Learned estimates of DFT results (not first-principles results)

Formula, Space group, Functional, Remark, Result
lithium cadmium aluminum arsenide LiCd4AlAs4, P-42m, ML-DFT-PBEsol, -, shear modulus 26.5 GPa
"melt-quenched amorphous Ta–Ti–O–N (22.4 at.% Ta, 12.6 at.% Ti, 33.2 at.% O and 31.9 at.% N)", -, ML-DFT-r2SCAN, a learned potential made the glass, static dielectric constant 28.9